A fitted model's guesses for possibly hypothetical materials:

Calculations on HfY on amorphous SiO2 with ML-r²SCAN (remark: a learned potential made the glass; this method failed a lab check) yield an effective metal work function of 3.21 eV.
With ML-r²SCAN, we obtain for largely disordered Mg3Ba on amorphous HfO2 with 4.5 O/nm² between them (remark: a learned potential made the glass; this method failed a lab check) an effective metal work function of 3.27 eV.
With ML-r²SCAN, we obtain for the crystalline Ti₃MoC₄–a-HfO₂ interface (remark: a learned potential made the glass; this method failed a lab check) an effective metal work function of 4.34 eV.
Calculations on the Mo₃Ca–a-Al₂O₃ interface, with 7 interfacial O atoms per nm² with ML-r²SCAN (remark: a learned potential made the glass; this method failed a lab check) yield an effective metal work function of 3.35 eV.
Calculations on Tl3Hf on amorphous HfO2 with ML-r²SCAN (remark: a learned potential made the glass; this method failed a lab check) yield an effective metal work function of 3.59 eV.
Calculations on the Ir₃Si–a-SiO₂ interface with ML-r²SCAN (remark: a learned potential made the glass; this method failed a lab check) yield an effective metal work function of 4.83 eV.
With ML-r²SCAN, we obtain for SiGa on amorphous HfO2 (remark: a learned potential made the glass; this method failed a lab check) an effective metal work function of 3.76 eV.
With ML-r²SCAN, we obtain for the crystalline Ag₃Mo–a-ZrO₂ interface (remark: a learned potential made the glass; this method failed a lab check) an effective metal work function of 4.06 eV.
With ML-r²SCAN, we obtain for the largely disordered Tl₃Mg–a-Al₂O₃ interface (remark: a learned potential made the glass; this method failed a lab check) an effective metal work function of 3.62 eV.
Calculations on Tc3W on amorphous HfO2 with ML-r²SCAN (remark: a learned potential made the glass; this method failed a lab check) yield an effective metal work function of 4.03 eV.
Calculations on Si3Cu on amorphous ZrO2 with ML-r²SCAN (remark: a learned potential made the glass; this method failed a lab check) yield an effective metal work function of 3.85 eV.
Calculations on the Mg₃Al–a-ZrO₂ interface with ML-r²SCAN (remark: a learned potential made the glass; this method failed a lab check) yield an effective metal work function of 3.51 eV.
With ML-r²SCAN, we obtain for the Mo₃Be–a-HfSiO₄ interface (remark: a learned potential made the glass; this method failed a lab check) an effective metal work function of 4.13 eV.
With ML-r²SCAN, we obtain for Sb3Pd on amorphous Al2O3 (remark: a learned potential made the glass; this method failed a lab check) an effective metal work function of 4.69 eV.
With ML-r²SCAN, we obtain for TlSc on amorphous Al2O3 (remark: a learned potential made the glass; this method failed a lab check) an effective metal work function of 3.50 eV.
With ML-r²SCAN, we obtain for the Zr₃Sn–a-HfO₂ interface (remark: a learned potential made the glass; this method failed a lab check) an effective metal work function of 3.52 eV.